Estimates, from a fitted model

Columns: ML-estimated band gap [eV]; ML-estimated formation energy [eV atom⁻¹]; ML-estimated volume per atom [Å³]
CuFeS$_{1.8}$Se$_{0.2}$, 0.40 -0.49 18.4
Co$_2$NaO$_2$, 1.56 -1.28 11.6
Pb$_{0.8}$Sn$_{0.07}$Se$_{0.93}$Te$_{0.2}$, 0.31 -0.43 29
CoAg$_{2}$O$_{2}$, 0.95 -0.68 12.3
Na$_{4}$SrP$_{2}$, 1.64 -0.68 25
ordered Zn$_{0.5}$Hg$_{0.5}$S, 1.71 -0.59 22
MoMgS$_{4}$, 2.33 -0.84 23
Eu5Mn3O12F, 1.83 -3.00 12.2
Rb2Na2NbO4, 4.26 -2.25 17.8
CeTl$_{9}$S$_{6}$ [I4/m], 1.03 -0.63 28
Cs$_{2}$BiCu$_{3}$Te$_{4}$, 0.77 -0.51 31
Cd$_{12}$Ge$_{17}$(Cr$_{4}$O$_{29}$)$_{2}$ [P$\bar{4}$], 2.95 -1.90 11.9
Pr2BaZnO5, 4.42 -3.14 14.9
Ag3AsSe4, 0.93 -0.11 25
Cu$_{2}$ZnSn$_{0.75}$Si$_{0.25}$S$_{4}$, 1.72 -0.61 19.5
Co$_{3}$MoS$_{2}$O$_{10}$, 2.72 -1.50 12.8
SrLi$_{2}$SiS$_{4}$, 4.34 -1.60 20
Cs2SnBr0.34Cl5.66, 4.33 -1.79 31
Na$_{5}$Ni$_{0.2}$Ba$_{0.8}$SO$_{2}$, 2.04 -1.53 20
ZnSc$_{2}$Te$_{4}$, 0.59 -1.17 29
SrAg$_{2}$SiSe$_{3}$S, 1.73 -0.90 24
Ca$_{3}$Nb$_{2}$O$_{8}$, 4.64 -3.21 13.2
TlAs$_{2.5}$Gd$_{0.5}$PbS$_{6}$, 1.70 -0.50 24
Au$_{0.9}$In$_{0.1}$I [P4$_{2}$/ncm], 1.74 -0.13 32
Ir$_{0.08}$Ru$_{0.92}$Ge, 0.25 -0.32 14.5
BaSnTe$_{0.3}$W$_{0.7}$O$_{6}$, 3.49 -2.32 15.0
Ba$_{2}$ScNb$_{0.92}$V$_{0.08}$O$_{6}$ [Fm$\bar{3}$m], 3.44 -3.46 13.9
O0.75C0.25, 5.39 -0.30 14.0
MoSe1.85Te0.15, 1.43 -0.73 20
Mg$_{0.6}$Ni$_{0.4}$O, 3.91 -2.36 9.2
Sr2Ni0.11Zn0.89TeO6, 4.10 -2.34 12.5
NaLaS$_{2}$O$_{6}$, 6.11 -2.29 13.8